Estimates from a network trained on simulations for known or invented materials.

| Crystal | Functional | Remark | Work of separation (WoS) [J m⁻²] |
|---|---|---|---|
| P4/nmm Ba2OTe(001) on Pnma MoO3(100) | ML-r²SCAN+rVV10 | this method failed a lab check | 0.5 |
| P6$_{3}$/mmc TaS$_{2}$(0001) on an I-42d ZnSnSb$_{2}$(110) substrate | ML-r²SCAN+rVV10 | this method failed a lab check | 0.4 |
| PdCu3(100) grown on RbLaS2(10-14) | ML-r²SCAN+rVV10 | this method failed a lab check | 1.2 |
| P4/mmm MnIr(110) on a P-3m1 CaCd$_{2}$P$_{2}$(0001) substrate | ML-r²SCAN+rVV10 | this method failed a lab check | 2.2 |
| R-3m KNdS2(10-14) on C2/c V2Se9(110) | ML-r²SCAN+rVV10 | this method failed a lab check | 0.4 |
| Fd-3m C(111) on a P6$_{3}$/mmc MoTe$_{2}$(0001) substrate | ML-r²SCAN+rVV10 | this method failed a lab check | 0.9 |
| I-4 Ti$_{3}$Ge(110) on a P4$_{2}$/nmc Zn$_{3}$P$_{2}$(001) substrate | ML-r²SCAN+rVV10 | this method failed a lab check | 2.4 |
| P2$_{1}$/m TiS$_{3}$(10-1) on a Fm-3m NiO(100) substrate | ML-r²SCAN+rVV10 | this method failed a lab check | 0.6 |
| Cmcm NiB(111) on a R-3 Y$_{6}$WO$_{12}$(01-12) substrate | ML-r²SCAN+rVV10 | this method failed a lab check | 1.4 |
| I4$_{1}$/amd Sn(100) on an I4$_{1}$/amd HfSiO$_{4}$(101) substrate | ML-r²SCAN+rVV10 | this method failed a lab check | 0.7 |
| I4/mcm KN$_{3}$(100) on a P6$_{3}$/mmc InSe(0001) substrate | ML-r²SCAN+rVV10 | this method failed a lab check | 0.2 |
| Im-3m Nb(110) on a F-43m InP(111)B substrate | ML-r²SCAN+rVV10 | this method failed a lab check | 3.4 |
| 4H SiC(0001)A on a P6$_{3}$mc ZnO(0001)B substrate, coincidence cell 2 | ML-r²SCAN+rVV10 | this method failed a lab check | 5.3 |
| I4/mmm WSi$_{2}$(110) on a Fm-3m Co$_{2}$MnSi(110) substrate | ML-r²SCAN+rVV10 | this method failed a lab check | 4.6 |
| Pm-3m ScF$_{3}$(110) on a Fm-3m NaI(110) substrate, coincidence cell 3 | ML-r²SCAN+rVV10 | this method failed a lab check | 0.7 |
| P4mm BaTiO3(100) on R32 Ni3Se2(10-11), fit 2 | ML-r²SCAN+rVV10 | this method failed a lab check | 0.8 |
| R-3m GaGeTe(0001) on a F-43m ScPdSb(110) substrate | ML-r²SCAN+rVV10 | this method failed a lab check | 0.6 |
| I4/m Ba2CaWO6(112) on P63mc AlN(11-20) | ML-r²SCAN+rVV10 | this method failed a lab check | 2.0 |
| I4/mmm In(101) on an I-42d MgGeAs$_{2}$(100) substrate | ML-r²SCAN+rVV10 | this method failed a lab check | 1.0 |
| I4/mmm Sr$_{3}$Ti$_{2}$O$_{7}$(001) on a P-6m2 InSe(0001) substrate | ML-r²SCAN+rVV10 | this method failed a lab check | 0.3 |
| C2/c LiTa$_{3}$O$_{8}$(110) on a P6$_{3}$/mmc MoTe$_{2}$(0001) substrate | ML-r²SCAN+rVV10 | this method failed a lab check | 0.2 |
| I4/mmm Tb$_{2}$O$_{2}$Te(101) on a Fm-3m Ar(111) substrate | ML-r²SCAN+rVV10 | this method failed a lab check | 0.1 |
| Fm-3m Al(100) on a P6$_{3}$/mmc SrAgP(10-10) substrate | ML-r²SCAN+rVV10 | this method failed a lab check | 1.1 |
| Fm-3m MgS(100) on Pm-3m Sr3BiN(110) | ML-r²SCAN+rVV10 | this method failed a lab check | 0.4 |
| Pm-3m Sc$_{3}$InN(100) on a Fm-3m Pd(100) substrate | ML-r²SCAN+rVV10 | this method failed a lab check | 4.3 |
| Pmmn Cu3Al(001) on C2/c Pd5B2(100) | ML-r²SCAN+rVV10 | this method failed a lab check | 3.2 |
| R-3m Bi2Te3(0001) on P42/mnm ZnSb2O6(101), fit 2 | ML-r²SCAN+rVV10 | this method failed a lab check | 0.4 |
| P-3m1 MgCl$_{2}$(0001) on a P2$_{1}$/c BaO$_{2}$H$_{2}$(001) substrate | ML-r²SCAN+rVV10 | this method failed a lab check | 0.2 |
| Ia-3 Sc$_{2}$O$_{3}$(110) on a Fd-3m Si(110) substrate, coincidence cell 4 | ML-r²SCAN+rVV10 | this method failed a lab check | 1.6 |
| Cmc2$_{1}$ Sr$_{2}$Nb$_{2}$O$_{7}$(010) on a Cmc2$_{1}$ BaMgF$_{4}$(010) substrate | ML-r²SCAN+rVV10 | this method failed a lab check | 0.7 |
| P6$_{3}$/mmc AuSn(10-11) on a Pnma PtSi(100) substrate | ML-r²SCAN+rVV10 | this method failed a lab check | 2.2 |
| I4/mmm Ba$_{3}$In$_{2}$O$_{6}$(001) on a Pm-3n Nb$_{3}$Pt(110) substrate, coincidence cell 4 | ML-r²SCAN+rVV10 | this method failed a lab check | 2.6 |